Output of a DFT surrogate for real and hypothetical materials (not first-principles results).

We ran ML-r²SCAN on amorphous Hf24Sb5Si60Te11 (remark: a learned potential made the glass) and found that its static dielectric constant is 18.1. We ran ML-r²SCAN on amorphous Ge42B29Ag29 oxide (remark: a learned potential made the glass) and found that its static dielectric constant is 8.6. When non-crystalline Ga14In11.3Y8.6Si5.1O61 is calculated with ML-r²SCAN (remark: a learned potential made the glass), the static dielectric constant is 13.3. When amorphous Ca92Se8 oxide is calculated with ML-r²SCAN (remark: a learned potential made the glass), the static dielectric constant is 13.6. When amorphous Al43Ti39Sc18 oxide is calculated with ML-r²SCAN (remark: a learned potential made the glass), the static dielectric constant is 17.5. When non-crystalline Zn38.2W4.9Si1.3O55.6 is calculated with ML-r²SCAN (remark: a learned potential made the glass), the static dielectric constant is 13.7. We ran ML-r²SCAN on non-crystalline Sn23.9Si5.8In4.4O65.9 (remark: a learned potential made the glass) and found that its static dielectric constant is 13.0. We ran ML-r²SCAN on amorphous Si81B13Zr4Al2 oxynitride with 31% N (remark: a learned potential made the glass) and found that its static dielectric constant is 5.37.